Machine-learning estimates, not calculations

crystal; symmetry; system; functional; remark; result
alpha-Ge; -; (O_Ge–Sb_Ge) defect complex; surrogate HSE06; shallow levels aren't counted; (+/-) thermodynamic transition level above the valence band edge 0.51 eV
monoclinic ZrO2; #14; (Hf_Zr–C_i) defect complex; ML-predicted HSE06; -; binding energy of the complex (energy cost of separating the pair) for (Hf_Zr-C_i)′ formed from Hf_Zr× + C_i′ 0.04 eV